Machine-learning estimates, not calculations

According to estimated r2SCAN+rVV10, Pd5B2 (100) (C2/c) covered by zirconium (10-11) (P6_3/mmc) has a work of separation per unit area of 3.93 J/m^2.
According to estimated r2SCAN+rVV10, palladium diantimonide (100) (Pa-3) covered by Ti3AlC (100) (Pm-3m) has a work of separation per unit area of 2.07 J/m^2.
At the estimated r2SCAN+rVV10 level, Nb5Se4 (110) (I4/m) covered by thallium (0001) (P6_3/mmc) shows a work of separation per unit area of 0.78 J/m^2.
According to estimated r2SCAN+rVV10, Pb(001) on MoN(10−10) (δ-MoN structure) (remark: this method has passed no lab check, and failed one on pairs that react) has an interface separation energy of 0.96 J/m^2.
At the estimated r2SCAN+rVV10 level, indium antimonide (111)A (F-43m) covered by barium iodide (001) (Pnma) shows a work of separation per unit area of 0.35 J/m^2.
According to estimated r2SCAN+rVV10, niobium tetratelluride (100) (P4/mcc) covered by tungsten carbide (11-20) (P-6m2) has a work of separation per unit area of 1.55 J/m^2.
At the estimated r2SCAN+rVV10 level, P63/mmc Er(10-10) on Cmcm La3TaO7(100) (remark: this method failed a lab check: work of separation) shows a work of separation per unit area of 1.88 J/m^2.
At the estimated r2SCAN+rVV10 level, HfIr3 (110) (Pm-3m) covered by osmium (10-11) (P6_3/mmc) shows a work of separation per unit area of 5.68 J/m^2.
At the estimated r2SCAN+rVV10 level, P4/nmm ZrSiSe(001) on P63/mmc Ru(0001) shows a work of separation per unit area of 1.84 J/m^2.
According to estimated r2SCAN+rVV10, germanium dioxide (101) (P4_2/mnm) covered by titanium digermanide (001) (Fddd) (remark: this method failed a lab check: work of separation) has a work of separation per unit area of 2.15 J/m^2.
At the estimated r2SCAN+rVV10 level, palladium diantimonide (110) (Pa-3) covered by PtIn2 (110) (Fm-3m) shows a work of separation per unit area of 1.78 J/m^2.
At the estimated r2SCAN+rVV10 level, tin niobate (100) (C2/c) covered by tin dioxide (101) (P4_2/mnm) shows a work of separation per unit area of 0.87 J/m^2.
According to estimated r2SCAN+rVV10, germanium dioxide (100) (P4_2/mnm) covered by LiPd (10-10) (P-6m2) (remark: this method failed a lab check: work of separation) has a work of separation per unit area of 1.16 J/m^2.
At the estimated r2SCAN+rVV10 level, vanadium aluminum carbide (10-10) (P6_3/mmc) covered by trinickel phosphide (100) (I-4) shows a work of separation per unit area of 2.58 J/m^2.
At the estimated r2SCAN+rVV10 level, LaRu2 (111) (Fd-3m) covered by LaRh2 (111) (Fd-3m) shows a work of separation per unit area of 3.34 J/m^2.
At the estimated r2SCAN+rVV10 level, TmIn3 (110) (Pm-3m) covered by lanthanum tristannide (100) (Pm-3m) shows a work of separation per unit area of 1.65 J/m^2.